- amorphous Si58K25Ge11Y6 oxide: ML-r²SCAN+rVV10 (remark: a learned potential made the glass) Young's modulus 46.5 GPa
- a-(ZrO2)0.62(TiO2)0.25(BaO)0.13: ML-r²SCAN+rVV10 (remark: a learned potential made the glass) Young's modulus 111 GPa
- a-(SnO2)0.479(Ga2O3)0.227(ZnO)0.147(SiO2)0.147: ML-r²SCAN+rVV10 (remark: a learned potential made the glass) Young's modulus 114 GPa
- a-(TiO2)0.87(Al2O3)0.113(B2O3)0.017: ML-r²SCAN+rVV10 (remark: a learned potential made the glass) Young's modulus 129 GPa
- W81Sr17Hf2 metallic glass (at.%): ML-DFT (r2SCAN) (remark: a learned potential made the glass; the modulus is about 15% above a fully relaxed glass's) Young's modulus 89 GPa
- a-Ga44Sn26S30 (at.%): ML-r²SCAN+rVV10 (remark: a learned potential made the glass) Young's modulus 57 GPa
- amorphous B55Bi45 at 2.594 g/cm³: ML-r²SCAN+rVV10 (remark: a learned potential made the glass) Young's modulus 92 GPa
- a-In43Sn4Se53 (at.%): ML-r²SCAN+rVV10 (remark: a learned potential made the glass) Young's modulus 36.9 GPa
- a-(HfO2)0.564(TiO2)0.372(Ta2O5)0.064: ML-r²SCAN+rVV10 (remark: a learned potential made the glass) Young's modulus 133 GPa
- a-(ZrO2)0.83(Y2O3)0.17: ML-r²SCAN+rVV10 (remark: a learned potential made the glass) Young's modulus 133 GPa
- a-(Al2O3)0.598(La2O3)0.187(HfO2)0.214: ML-r²SCAN+rVV10 (remark: a learned potential made the glass) Young's modulus 121 GPa
- amorphous C49Si40H11 at 2.632 g/cm³: ML-r²SCAN+rVV10 (remark: a learned potential made the glass) Young's modulus 258 GPa